Surrogate-model predictions

Within estimated r2SCAN+rVV10, hexagonal La(0001) on HfN(100) is found to have an interfacial work of separation of 2.1 J/m². Within estimated r2SCAN+rVV10, YbPd(110) on TiIr3(110) is found to have an interfacial work of separation of 3.4 J/m². Within estimated r2SCAN+rVV10, TaP(001) on TiAl(101) is found to have an interfacial work of separation of 4.24 J/m². Within estimated r2SCAN+rVV10, CoSi2(110) on CuAlS2(103) (remark: this method failed a lab check: work of separation) is found to have an interfacial work of separation of 1.6 J/m². Mo2N(001) on c-BN(110) was studied in estimated r2SCAN+rVV10 (remark: this method failed a lab check: work of separation), where its interfacial work of separation equals 1.98 J/m². Within estimated r2SCAN+rVV10, Ni3S2(21-31) on Mg3Sb2(10-11) (remark: this method failed a lab check: work of separation) is found to have an interfacial work of separation of 0.66 J/m². the Cu(111)/AlF3(10−10) interface was studied in estimated r2SCAN+rVV10 (remark: this method failed a lab check: a work of adhesion's change between two substrates), where its interfacial work of separation equals 0.23 J/m². Ir(110) on AuSn4(110) was studied in estimated r2SCAN+rVV10, where its interfacial work of separation equals 3.49 J/m². R-3c NdAlO3(01-12) on I-42m Cu2HgSiTe4(001) was studied in estimated r2SCAN+rVV10, where its interfacial work of separation equals 0.85 J/m². Within estimated r2SCAN+rVV10, Fm-3m ZrN(100) on Fm-3m ScSb(100) is found to have an interfacial work of separation of 1.25 J/m². Te(10-10) on MgBe2N2(10-11) was studied in estimated r2SCAN+rVV10, where its interfacial work of separation equals 0.41 J/m². the Ag(001)/β-silicon nitride-structured Si3N4(10−10) interface was studied in estimated r2SCAN+rVV10 (remark: this method failed its lab check), where its interfacial work of separation equals 0.87 J/m². RuO2(101) on Cu3Au(111) was studied in estimated r2SCAN+rVV10, where its interfacial work of separation equals 1.83 J/m². Within estimated r2SCAN+rVV10, R-3 CaSnO3(01-12) on I4/mcm RbN3(112) is found to have an interfacial work of separation of 0.69 J/m². Nb5Te4(100) on FeNi3(100) was studied in estimated r2SCAN+rVV10, where its interfacial work of separation equals 1.42 J/m². Within estimated r2SCAN+rVV10, Ta(111) on NdMg2(111) is found to have an interfacial work of separation of 3.04 J/m². Within estimated r2SCAN+rVV10, I4/mcm SrS2(001) on F-43m AlSb(110) is found to have an interfacial work of separation of 1.73 J/m². In(110) on VNi3(001) was studied in estimated r2SCAN+rVV10, where its interfacial work of separation equals 2.83 J/m². Within estimated r2SCAN+rVV10, Ti3SiC2(0001) on WC(10-11) is found to have an interfacial work of separation of 4.97 J/m². Ru4Si3(001) on SrMnO3(100) was studied in estimated r2SCAN+rVV10 (remark: this method failed a lab check: work of separation), where its interfacial work of separation equals 2.94 J/m². Within estimated r2SCAN+rVV10, Bi2Ru2O7(111) on WTe2(001) is found to have an interfacial work of separation of 0.69 J/m². Ga2AsP(100) [zincblende (110)] on SrZn2P2(0001) was studied in estimated r2SCAN+rVV10, where its interfacial work of separation equals 0.68 J/m². Within estimated r2SCAN+rVV10, LaTe(100) on CuBS2(101) (remark: this method failed a lab check: work of separation) is found to have an interfacial work of separation of 1.3 J/m². Within estimated r2SCAN+rVV10, ScPd3(100) on Co2MnAl(100) is found to have an interfacial work of separation of 4.73 J/m².